This document contains no calculations or measurements, only machine-learned estimates of what each named method would give. Some random noise has been added.

The entry for the Au_i defect at the boundary between Si(001) and a film of amorphous Tb$_2$O$_3$ (remark: an idealized interface; a learned potential made the glass) records the estimated r2SCAN interfacial dopant segregation energy as -2.86 eV.
At the estimated r2SCAN level, the best-site segregation energy for substitutional Zn on the Si site at an interface site in the Co/Si(001) stack (remark: an idealized interface) is about -2.8 eV.
System: a single Ag interstitial at the buried interface of Cd-covered Si(110) (remark: an idealized interface); functional: estimated r2SCAN; interfacial segregation energy: about -2.91 eV.
With estimated r2SCAN, the segregation energy per dopant atom for a single P atom replacing Si in the interfacial region of Ga/Si(110) (remark: an idealized interface) is -0.9 eV.
We report the estimated r2SCAN segregation energy (final minus initial energy as the dopant leaves the semiconductor interior for the best interface site) for an interstitial Hf atom at an interface site in the La$_5$Si$_3$ (relaxed from COD 1531377)/Ge(111) stack (remark: an idealized interface) as about -2.15 eV.
